At the ML-PBEsol+U level, hexagonal SrRuSe$_3$ in P6$_3$22 shows a highest longitudinal piezoelectric coefficient g of 6 mV m/N.
At the ML-r2SCAN+rVV10 level, the interface between Zn(0001) and spinel-type MgAl$_2$O$_4$(001) shows an interface distance d$_{int}$ of 2.83 Å.
According to ML-HSE06, LaTh2As3Te in P212121 has an estimated E$_g$^SOC of 0.40 eV.
At the ML-r2SCAN+rVV10 level, the interface between K(110) and rock salt-type LiF(001) (remark: this method failed a lab check) shows an angle of contact of 91 deg.